Formula, Theory, Remark, Static dielectric constant
a-(SiO2)0.708(Al2O3)0.124(CaO)0.169, ML-r²SCAN, a learned potential made the glass, 5.82
amorphous As5Te95, ML-r²SCAN, a learned potential made the glass, 38.6